Predictions of a model fitted to DFT for known or invented materials:

According to ML-DFT-r2SCAN, tetragonal Ni₄Pt₃ [I4/mmm] has a universal anisotropy of 0.6.

According to ML-DFT-r2SCAN, BaSrRu2O8 [R-3] has a hole effective mass in the ab plane of 15 m_0.

At the ML-DFT-r2SCAN level, hexagonal Pt₃ZnZr₅ [P6₃/mcm] shows a reflectance (λ = 550 nm) of 54 %.

According to ML-DFT-r2SCAN, orthorhombic Bi₂Ir [Immm] has a magnitude of the spin polarization at the Fermi level of 3 %.

At the ML-DFT-r2SCAN level, tetragonal Ge₃Ir₄La₂Re [P4̄m2] shows a √⟨v_F²⟩ of 2.3 ×10⁵ m/s.

At the ML-DFT-r2SCAN level, Ti6FeZn [I4/mmm] shows an interconnect figure of merit ρλ of 19 ×10⁻¹⁶ Ω m².

According to ML-r2SCAN shifted to the HSE06 gap, monoclinic FO₃RbU [P2₁/m] has a predicted absorption onset energy minus bandgap of 0.13 eV.

At the ML-DFT-HSE06 level, a Cr atom occupying a vanadium lattice site in monoclinic Ca₂O₇V₂ [C2/m] (remark: further charges may be stable) shows a charge-state transition level (-/0) under the CBM of 1.6 eV.

According to ML-DFT-r2SCAN, rhombohedral O₆Rb₈Sn [R3̄] (T = 300 K) has a volumetric heat capacity at constant volume of 1.6 MJ/(m³ K).

At the ML-DFT-r2SCAN level, triclinic H₁₂Mg₃Rh₃ScSe [P1̄] shows a predicted volume deformation potential of the minimum direct band gap of 0.0 eV.

At the ML-DFT-r2SCAN level, tetragonal AlLaMgSn₂ [I4̄m2] shows a largest intraband plasma frequency of 4.2 eV.

At the ML-r2SCAN+rVV10 with HSE06 band edges level, a Sc atom occupying a Mg lattice site in tetragonal BeMgTe₂ [I4̄2d] (in the growth limit that most favours this defect) (remark: further charges may be stable) shows an E_form at the VBM (q = -1) of 4.4 eV.

According to ML-HSE06+SOC, Al0.375Ga0.625As/Zn0.1875Mg0.8125S0.75Se0.25 on GaAs(001) has a predicted bandgap of Zn₀.₁₈₇₅Mg₀.₈₁₂₅S₀.₇₅Se₀.₂₅ of 3.8 eV.

According to ML-DFT-r2SCAN, ScAlGe2 [P4/mmm] has an E_coh per atom of 4.1 eV per atom.

At the ML-DFT-r2SCAN level, ThCu [Cmcm] shows a D(EF) of 0.8 per eV per atom.

At the ML-DFT-r2SCAN level, monoclinic Ba₅F₂₂Hf₂HoK [P2₁] shows a ρ_calc of 5.7 g/cc.

According to ML-DFT-r2SCAN, orthorhombic MnNiY [Imma] has a maximum ρλ over the transport axes of 22 ×10⁻¹⁶ Ω m².

According to ML-r2SCAN+rVV10, SrLa4Nd3S8 [R-3m] has a reflectance at the dip of 9 %.

According to ML-r2SCAN+rVV10, MgZn2CdS4 [I422] (at 300 K) has a heat-capacity-weighted anharmonic phonon linewidth as a percentage of frequency of 1.7.

At the ML-DFT-PBEsol level, monoclinic C₄MnY₃ [P2₁/c] shows a largest site-resolved magnetic moment of 0.7 μB.

According to ML-r2SCAN+rVV10, monoclinic GePt₃Se₅ [Pm] has a real part of the relative permittivity at 633 nm of 12.

According to ML-DFT-HSE06, La12Co12S33O11 [Pn-3] has a total magnetic moment per atom of 0.05 Bohr magnetons per atom.

According to ML-DFT-r2SCAN, tetragonal Ag₄AlMg₂ [I4/mmm] has a total magnetic moment per atom of 0.00 Bohr magnetons per atom.

According to ML-DFT-PBEsol, tetragonal InIr₈Ni₇Sb₁₆ [I4̄m2] has a total DOS at the Fermi energy of 0.48 per eV per atom.

At the ML-r2SCAN+U level, CoFe3Cr8O16 [P-4m2] shows a magnetization of 0.03 T.

According to ML-DFT-r2SCAN, triclinic CaMg₂O₈P₂ [P1̄] has a max. phononic bandgap width of 250 1/cm.

According to ML-r2SCAN+rVV10, rhombohedral CrGeTeY [R3m] has an elastic constant C11 of 108 GPa.

According to ML-DFT-r2SCAN, orthorhombic H₇Li₆Ni₄Sn₂ [Cmmm] has a Pugh's ductility index (B/G) of 1.5.

At the ML-DFT-r2SCAN level, hexagonal Na₈O₆Si [P6₃cm] shows a mh* (∥ c) of 18 m_0.

At the ML-DFT-r2SCAN level, cubic O₄SrYb₂ [Fd3̄m] shows a pressure coefficient of the band gap dE_g/dP of 4 meV/GPa.

According to ML-r2SCAN+rVV10, Fm-3m Ni(111) on Pnma Ca2Si(001) has an interface dipole of 2.4 eV.

According to ML-r2SCAN+rVV10 shifted to the HSE06 gap, monoclinic C₈H₁₇BrN₂ [P2₁] has a photon energy hν at the 10 per micron onset of direct absorption of 6.6 eV.